Estimated by a model fitted to DFT

With ML-predicted HSE06, we obtain for interstitial Co atoms [+1] in ZrO2 in P21/c (monoclinic) a migration enthalpy of 2.9 eV.

Calculations on Mo_C–V_C pair in charge state -2 in SiC in P63mc (4H) with ML-predicted r2SCAN yield an activation energy for migration of 4 eV.